Estimates from a network trained on simulations for real and hypothetical materials.

Calculations on Ba4Sr4Mg3Sn6SO22 (Cmce, No. 64) with ML-r2SCAN+rVV10 shifted to the HSE06 gap yield a birefringence at long wavelengths of 0.0239.
With ML-r2SCAN shifted to the HSE06 gap, we obtain for Li3Pr2(InO3)3 (P21/c, No. 14) a birefringence at long wavelengths of 0.029.
With ML-r2SCAN shifted to the HSE06 gap, we obtain for Y2ScAsS6 (P21/c, No. 14) a birefringence at long wavelengths of 0.127.
Calculations on Sr3In3N5 (P-1, No. 2) with ML-r2SCAN shifted to the HSE06 gap yield a birefringence at long wavelengths of 0.108.